Machine-learning estimates, not calculations

Task: estimate the ML-predicted r²SCAN result for vacancy-assisted diffusion of substitutional Fe on Ga sites in wurtzite GaN (doubly negative).
Answer: migration barrier 2.24 eV

Q: What does surrogate HSE06 give for As on Zn's site next to C on O's site in wurtzite ZnO [P63mc] (remark: shallow levels aren't counted)?
A: The ε(2+/+) − E_v is 1.59 eV.

Q: What does surrogate r²SCAN give for N(i) diffusion in zinc-blende CdTe (singly positive)?
A: The migration barrier is 0.79 eV.

Task: estimate the ML-HSE06 result for the B-Al pair (B(Zr)–Al(Zr)) in monoclinic O2Zr.
Answer: E_bind (Al(Zr) (q = -1) + B(Zr) (q = -1) → (Al(Zr)-B(Zr)) (q = -2), positive = bound) 0.33 eV